Crystal	Symmetry	Case	Method	Remark	Result
ScAl3 on top of InAlAs2(001)	-	-	ML-DFT-r2SCAN	-	energy per unit interface area 0.5 J/m²
monoclinic Ag2BeSiSeS3	Cm	Pd(Ag) defect, at the chemical potential limit most favorable to the defect	ML-r²SCAN with HSE06 band edges	further charges may be stable	midgap formation energy 1.1 eV
Nb2Se on Ga2AsSb(001)	-	-	ML-r²SCAN with HSE06 band edges	this method failed a lab check	Schottky barrier Φn 0.2 eV
rhombohedral LaSb5O12	R-3m	Cl(O) defect, at the chemical potential limit most favorable to the defect	ML-r²SCAN with HSE06 band edges	further charges may be stable	midgap formation energy 1.6 eV